Ba3ZrAl8 (Pnnm) by ML-r2SCAN → real permittivity ε′ at 633 nm 1.1
ZrGa2Sn3 (C2/c) by ML-r2SCAN → Im(ε) at 633 nm 35.6
HfTe₃(001) grown on RuO₂(110) by ML-r2SCAN+rVV10 → Φ(film) − Φ(substrate) -0.66 eV
La₄FeCo₂SbPd₁₅ (Pmmm) by ML-r2SCAN → heat of formation with spin-orbit effects included -0.59 eV/atom